Output of a DFT surrogate for possibly hypothetical materials.

## Pb2La4I3 in P-3m1
ML-r2SCAN+rVV10 results
plasma frequency: 1.8 eV

## Pd6PtGa in #65
ML-r2SCAN results
plasma frequency: 4.3 eV

## La2CoP in #38
ML-r2SCAN results
plasma frequency: 1.7 eV

## Na2MnNi4Ge3 in #47
ML-r2SCAN results
plasma frequency: 3.0 eV

## Au5Ga2Hf2 in #2
ML-r2SCAN results
plasma frequency: 3.7 eV

## Sr6Ir2S in P21/c
ML-r2SCAN+rVV10 results
plasma frequency: 1.6 eV

## Sc2Cd3Ta3 in #47
ML-r2SCAN results
plasma energy in r2SCAN: 3.6 eV

## HoPd2Ge2 in #166
ML-r2SCAN results
plasma frequency: 5.4 eV